Estimated by a model fitted to DFT

| formula | symmetry | case | functional | result |
|---|---|---|---|---|
| β-Ga2O3 | - | interstitially diffusing Co in the +2 charge state | ML-HSE06 | kinetic barrier to long-range diffusion 0.37 eV |
| wurtzite BeO | - | Ge interstitial with charge 0 | ML-estimated r2SCAN | activation energy for migration 1.07 eV |
| Rh | - | vacancy-assisted Nb on Rh sites (with V_Rh), fcc | estimated r2SCAN | migration barrier 1.79 eV |
| SiC | P63mc | Cl migration by the vacancy mechanism, 4H, on C's site, paired with a vacancy of C, charge +1 | surrogate r2SCAN | activation energy for migration 4.14 eV |
| Si3N4 | - | +4 state of interstitially diffusing Zr, β-phase | estimated HSE06 | activation energy for migration 0.79 eV |
| GaN | P63mc | Fe_i carrying total charge 0, wurtzite | estimated r2SCAN | diffusion barrier 0.96 eV |
| GaSb | F-43m | carbon hopping via vacancies, zinc-blende, on Ga's site, paired with a vacancy of Ga, charge -2 | ML-estimated r2SCAN | migration barrier 2.21 eV |
| CdTe | - | W_i [+3], zinc-blende | surrogate r2SCAN | kinetic barrier to long-range diffusion 1.03 eV |
| SnO | P4/nmm | C atom at an interstitial site [0], tetragonal | ML-HSE06 | migration energy 1.48 eV |
| ZrN | Fm-3m | Pt(Zr) diffusing via V(Zr), rock-salt | ML-r2SCAN | migration barrier 3.65 eV |
| AlAs | - | C(As) diffusing via V(As) [-2], zinc-blende | estimated r2SCAN | migration barrier 2.72 eV |
| InP | - | Al_In–V_In complex, q = -3, zinc-blende | ML-estimated r2SCAN | energy barrier for diffusion (excluding formation) 2.28 eV |
| La2O3 | P-3m1 | Lu on La moving with a neighbouring V_La [-3], hexagonal | ML-predicted r2SCAN | migration barrier 1.9 eV |
| Sc2O3 | - | +3 state of Sb interstitial, bixbyite | ML-HSE06 | migration barrier 1.87 eV |
| TaC | Fm-3m | C-site Pt with an adjacent C vacancy, rock-salt | surrogate r2SCAN | migration barrier 3.92 eV |
| GaAs | F-43m | Br on interstitial sites with charge +3, zinc-blende | estimated r2SCAN | diffusion barrier 1.59 eV |